Surrogate-model predictions

compound & functional & remark & work of separation per unit area [J/m²] \\
\hline
Cmcm InPO4(011)/Cmce Ta3I7(001) & estimated r2SCAN+rVV10 & - & 0.17 \\
I4/mmm VNi3(001) on Fm-3m PbTe(100) & estimated r2SCAN+rVV10 & this method failed a lab check: work of separation & 2.1 \\